Values estimated by a neural network for materials that may not exist (not simulated directly).

Calculations on Sn on Zn's site in Zn3BeTe4 in I-42m with ML-r2SCAN+rVV10 with HSE06 band edges (remark: further charges may be stable) yield a (+/0) CTL above the VBM of 1.1 eV.

Calculations on the O vacancy in hexagonal BaPdO3 (barium palladium oxide) in P63/mmc with ML-HSE06 hybrid DFT (remark: further charges may be stable) yield a (+/0) CTL above the VBM of 1.3 eV.